A fitted model's guesses for real and hypothetical materials (not simulated directly)

amorphous Zn71Hf22Fe7 oxide by ML-r2SCAN+rVV10 (remark: a learned potential made the glass) => density ρ 6.69 g/cm^3
interface of Al₀.₁₂₅Ga₀.₈₇₅As₀.₁₂₅P₀.₈₇₅ with Hg₀.₁₂₅Mg₀.₈₇₅S₀.₉₃₇₅Te₀.₀₆₂₅ (substrate: GaAs₀.₅P₀.₅(001)) by ML-HSE06 with spin–orbit coupling (remark: this method failed a lab check) => valence-band offset (Al₀.₁₂₅Ga₀.₈₇₅As₀.₁₂₅P₀.₈₇₅ minus Hg₀.₁₂₅Mg₀.₈₇₅S₀.₉₃₇₅Te₀.₀₆₂₅) 1.12 eV
TlSbSe₂ [R3̄m, #166] by ML-r2SCAN+rVV10 => predicted band gap 0.11 eV
Ti4Cr9Cu3Se24 [P21/m], (011) surface by ML-r2SCAN+rVV10 => electron work function 5.43 eV
AgMg(110) on BaWO₄(001) by ML-r2SCAN+rVV10 with HSE06 band edges => electron Schottky barrier 1.31 eV
Ag(001) on LaPO₄(010) by ML-r2SCAN+rVV10 (remark: this method failed a lab check) => interfacial work of separation 0.51 J m⁻²
amorphous Sb35Ti28Se37 by ML-r2SCAN with HSE06's shift (remark: a learned potential made the glass; this method failed a lab check) => predicted Eg (Tauc) 1.28 eV
interface between Ta₃Sb and H-terminated diamond(001) by ML-r2SCAN with HSE06 band edges (remark: this method failed a lab check) => electron Schottky barrier 4.91 eV
NdNiSb₂ [P4/nmm, #129] by ML-DFT (r2SCAN) (remark: 4f levels left out) => predicted band gap 0.00 eV
bilayer ZnTl₄H₂O₄(H₂O)₂ by ML-r2SCAN+rVV10 (remark: this method failed a lab check) => work of adhesion 0.447 J m⁻²
Fe(110) on W-ended W2B(001) (CuAl2 structure) by ML-r2SCAN+rVV10 (remark: this method failed a lab check) => interfacial work of separation 5.48 J m⁻²
melt-quenched amorphous 68ZnO·32ZrO₂ by ML-DFT (r2SCAN) (remark: a learned potential made the glass) => total dielectric constant (electronic + ionic) 17.4
amorphous P16Sb35Se49 by ML-r2SCAN+rVV10 (remark: a learned potential made the glass) => energy of formation from the elements -0.10 eV per atom
(011̄2) IrSn₄ surface [P3₁21, #152] by ML-DFT (r2SCAN) => electron work function 4.36 eV
bilayer CoS3 by ML-r2SCAN+rVV10 (remark: this method failed a lab check) => work of adhesion 0.609 J m⁻²
Na₂RuTaO₆ [P2₁/c, #14] by ML-r2SCAN+U => hole effective mass mp* 2.78 m_0
HfO₂ with a crystalline MoTcC₂ overlayer by ML-DFT (r2SCAN) (remark: a learned potential made the glass) => work of separation W_sep without relaxation 1.45 J m⁻²
(100) Ga₂HfO₅ surface [Pnnm, #58], from the bulk band edges by ML-hybrid DFT (HSE06) => VBM depth below vacuum 8.01 eV
(012) RhPdIn₂ surface [Ibca, #73] by ML-RPBE => energy of adsorption of CO (GGA-RPBE) -1.30 eV
BiRh3O6 [C2/m], (110) surface by ML-DFT (r2SCAN) => E_surf 1.23 J m⁻²
melt-quenched amorphous Ge₅₈Sb₁₈Te₁₅S₉ by ML-r2SCAN+rVV10 (remark: a learned potential made the glass) => Young's modulus 46.1 GPa
alpha-BiNbO₄, Beᵢ defect by an ML model of the study of a defect (r2SCAN, against HSE06's band edges) (remark: further charges may be stable) => defect formation energy E_f (EF at midgap, most favorable chemical potentials) -0.18 eV
SmV₂O₆ [P2₁, #4] by ML-r2SCAN+U (remark: without LO-TO splitting) => top zone-centre optical mode 879 1/cm
Na2Sc5Cu3Se10 [Aea2] by ML-r2SCAN+rVV10 => isotopically pure average lattice thermal conductivity at room temperature (r2SCAN, BTE) 1.38 W/m-K